Approximate values from a learned model:

| Crystal | Space group | Case | Method | Remark | Formation energy with Fermi level in mid gap [eV] |
|---|---|---|---|---|---|
| ordered K1.5Li1.5As | R-3m | interstitial potassium (K_i), at the chemical potential limit most favorable to the defect | ML-r2SCAN+rVV10 with HSE06 band edges | further charges may be stable | 0.44 |